Estimates, from a fitted model

# ML-estimated formation energy [eV/atom]; ML-estimated indentation hardness [GPa]; ML-estimated characteristic Debye temperature [K]; ML-estimated volume per atom V₀ [Å³/atom]; ML-estimated room-temperature thermal conductivity [W/(m K)]
Ta0.99Zr0.01C0.996, -0.75, 17, 594, 11.0, 56
Gd₉Sc₄AgO₂₀, -3.69, 9, 413, 14.3, 2.37
B₂ZnO₄, -2.52, 14, 768, 8.7, 13.6
Be₃Zn₂Cl₁₀, -1.63, 1.2, 208, 24, 1.67
FeI3, -0.30, 0.9, 120, 36, 1.11
Ca₆N₅ (C2/m), -0.88, 4.8, 440, 17.5, 4.32
TmZrCo3, -0.37, 7.0, 330, 15.4, 9.4
Al₂ZnPd, -0.56, 5.7, 367, 15.2, 49.4
Mn2C2O9, -1.41, 4.9, 382, 12.3, 4.78
Cs₂Ti₃OF₁₂, -3.49, 2.8, 272, 15.7, 0.93
Ag5Se3, -0.12, 0.38, 164, 21, 0.302
Al₆SiO₁₁, -3.41, 14, 815, 10.8, 6.2
Pr₂O₅ (P2₁/m), -3.01, 7.2, 378, 13.7, 3.36
SrAl₂H₈, -0.24, 3.6, 452, 11.6, 3.96
Cs₄Tb₂HfF₁₄, -3.85, 1.7, 220, 19.2, 1.13
OsO₃, -0.96, 11, 381, 12.6, 70
V₈Pt, -0.24, 6.4, 415, 13.8, 20.1
HfCo₂Mo, -0.26, 7.7, 313, 14.4, 22.5
RuPt₂, 0.01, 1.3, 356, 14.5, 86
VSnO4, -2.21, 12, 573, 10.9, 6.9
As₃S₃ClO₂₀, -1.13, 3.0, 356, 13.9, 3.32
Cs₂BrClF₆O₂, -1.53, 0.66, 134, 20, 0.50
Ho₂O₂(SeO₄), -2.69, 5.5, 400, 12.5, 3.54
Pt₀.₀₅₅₈Ni₀.₈₇₄₂B₂, -0.19, 18, 693, 7.8, 36.4
Sc0.95La0.05CuO2.968, -2.30, 10, 574, 10.5, 5.3
YBrO, -3.31, 2.9, 261, 20, 3.88
LaAl₀.₁₂Pd₄.₈₈, -0.55, 3.7, 285, 18.0, 30.4
MgGe₂, -0.12, 3.1, 302, 21, 10.7
Cs₂TiGaI₉, -1.08, 0.9, 99.2, 44, 0.335
Rb₀.₈Li₀.₂Cl, -2.22, 0.22, 184, 32, 1.07
HfAu2, -0.60, 2.2, 214, 18.0, 10.9
ZrAu₂Pb, -0.47, 2.0, 139, 19.8, 19.6